Learned estimates of DFT results (not first-principles results).

[ML-r2SCAN meta-GGA] rhombohedral Y2RhAs10 (space group R3, #146): ρλ along the worst axis = 57 ×10⁻¹⁶ Ω m²
[ML-r2SCAN meta-GGA] hexagonal Re2B (space group P63/mmc, #194), (10-12) surface plane: mean in-plane tensile surface stress = 3.72 N/m
[ML-r2SCAN meta-GGA] trigonal Ca2TeF2 (space group P-3m1, #164): energy separation to the next conduction band = 1.52 eV
[ML-HSE06 with spin–orbit coupling] Ge/In0.25Al0.75P on GaP(110): estimated E_g(In0.25Al0.75P) = 1.76 eV